Within ML-r²SCAN, amorphous Fe<sub>72</sub>Al<sub>9</sub>B<sub>19</sub> (remark: a learned potential made the glass; the modulus is about 15% above a fully relaxed glass's) is found to have a tensile modulus of 168 GPa.